Predictions of a model fitted to DFT for possibly hypothetical materials (not calculations):

Task: estimate the ML-r2SCAN meta-GGA result for BiFFeO4Y (No. 42) (evaluated at temperature T = 300 K).
Answer: heat-capacity-weighted phonon–phonon linewidth in per cent of frequency 3.9

Task: estimate the ML-r2SCAN meta-GGA result for Cu3Ir4MgPd4Ti4 (No. 160).
Answer: reflectivity (633 nm) 55 %

Q: What does ML-r2SCAN meta-GGA give for titanium tungsten carbide (Ti6W6C5) (No. 140)?
A: The interband ε2 at 3 eV is 17.

Task: estimate the ML-r2SCAN shifted to the HSE06 gap result for Fr2GaGeLi3Se7 (No. 8).
Answer: n at 589 nm 2.3

Task: estimate the ML-r2SCAN meta-GGA result for barium rhodium phosphide (BaRh4P2) (No. 136).
Answer: minimum unscreened plasma energy over polarizations 2.7 eV

Q: What does ML-r2SCAN, against HSE06's band edges give for tungsten-site oxygen (OW) in tungsten dinitride (No. 181)?
A: The ionisation energy of the defect's deepest level with respect to the closer band edge is 0.6 eV.

Q: What does ML-r2SCAN meta-GGA give for the Sn-Cd compound Sn17Cd2 (No. 166)?
A: The average interband ε₂ between 800 and 2500 nm is 46.

Q: What does ML-r2SCAN meta-GGA give for the Y-Ga-Sn compound Y2GaSn (No. 38)?
A: The DOS at the Fermi level is 0.55 per eV per atom.

Q: What does ML-r2SCAN meta-GGA give for the Ir-Zn-Ga compound Ir2ZnGa2 (No. 164)?
A: The spectral position of the reflectivity minimum is 523 nm.

Q: What does ML-r2SCAN meta-GGA give for calcium rhodium tantalum oxide (Ca3RhTa2O9) (No. 123)?
A: The ρλ along the most favorable axis is 31 ×10⁻¹⁶ Ω m².

Task: estimate the ML-r2SCAN+rVV10 result for glassy P14.8Ba10.2Ta7.9O67.1 (remark: a learned potential made the glass).
Answer: mean nearest-neighbour bond distance 2.22 Å

Task: estimate the ML-r2SCAN meta-GGA result for ScMn4N5 (P2).
Answer: elastic anisotropy (universal index) 0.23